According to ML-r2SCAN+rVV10, the LaGa2(10-11) [P6/mmm]/copper gallium sulfide (110) [I-42d] interface (remark: this method failed a lab check) has an ideal work of separation of 1.4 J m⁻².

At the ML-r2SCANh level, monoclinic Ti8Be6Pb2Sr7O31 (C2) shows an estimated energy band gap of 3.3 eV.

According to ML-r2SCAN+U, monoclinic AgZrS2O8 (C2/m) has a hole effective mass of 11 m0.

At the ML-DFT (r2SCAN) level, Mn and Fe on each other's sites in Zr5Sc7Mn3Fe (Ama2) (charge: 0) shows a formation energy of a close antisite pair of -0.1 eV.

According to ML-DFT (r2SCAN), amorphous H37C52Zr11 at 1.887 g/cm³ (remark: a learned potential made the glass) has a total dielectric constant (electronic + ionic) of 10.

According to ML-DFT (r2SCAN), tetragonal Zr3GaTe3 (P4/mmm) has an unscreened plasma frequency of 3.0 eV.

At the ML-DFT (r2SCAN) level, Ta3Mn on amorphous Al2O3 (remark: a learned potential made the glass) shows an unrelaxed W_ad of 2.9 J m⁻².

At the ML model of a learned potential level, amorphous Al0.42Si0.3Y0.28O0.91N0.49 shows a mass per unit volume of 3.7 g/cm3.